Surrogate-model predictions

Cd on Hf's site next to interstitial Li in HfZrO4 (space group Pc) (an ordered alloy) was studied in surrogate HSE06, where its pair binding energy (neutral pair from neutral constituents, positive if bound) equals 4.9 eV.

Within estimated HSE06, the F_C-Na_i complex in 4H-SiC (space group P63mc, #186) (remark: shallow levels aren't counted) is found to have a trap level E_t − E_v (+4/+3) of 0.34 eV.

The Ta_Hf-Cr_i complex in polar orthorhombic HfO2 (space group Pca21, #29) was studied in estimated HSE06, where its pair binding energy (Ta_Hf^{0} + Cr_i^{0} -> (Ta_Hf–Cr_i)^{0}, positive if bound) equals 0.69 eV.

The Cr_i-F_i complex in cubic ZnTe was studied in ML-HSE06, where its pair binding energy (Cr_i^{+1} + F_i^{-1} -> (Cr_i–F_i)^{0}, positive if bound) equals 0.58 eV.

Within surrogate HSE06, Ta on La's site next to interstitial vanadium (V, which isn't a vacancy) in hexagonal La2O3 (space group P-3m1) (remark: shallow levels aren't counted) is found to have an acceptor ionization energy (0/−1) of 4.59 eV.

Ni migration by the interstitial mechanism in Y3Al5O12 (space group Ia-3d) (garnet, charge +1) was studied in surrogate HSE06, where its migration barrier equals 0.45 eV.

Within surrogate HSE06, the Ti_Al-Na_i complex in α-Al2O3 (space group R-3c, #167) is found to have a pair binding energy (Ti_Al^{0} + Na_i^{+1} -> (Ti_Al–Na_i)^{+1}, positive if bound) of 0.14 eV.

Within ML-estimated r2SCAN, interstitial Co (Co_i) diffusion in zincblende BN (neutral) is found to have a migration barrier of 0.98 eV.